Values estimated by a neural network for known or invented materials (not first-principles results):

Task: estimate the ML-r2SCAN result for Th2IrN2 (I4/mmm).
Answer: energy width of the spin-wave spectrum 313 meV